Machine-learning estimates, not calculations

| formula | method | remark | work of interfacial separation [J m⁻²] |
|---|---|---|---|
| Pm-3n Cr3Si(100) on I41/amd Zr9S2(001) | estimated r2SCAN+rVV10 | - | 4.1 |
| Ti8C5(01-12) [R-3m]/ScGe2(010) [Cmcm] junction | estimated r2SCAN+rVV10 | - | 2.8 |
| Mo(100) [Im-3m]/PbTe(111) [Fm-3m] junction | estimated r2SCAN+rVV10 | this method failed a lab check: work of separation | 2.5 |
| CoSi2(111) [Fm-3m]/TiTc(100) [Pm-3m] junction | estimated r2SCAN+rVV10 | - | 5.2 |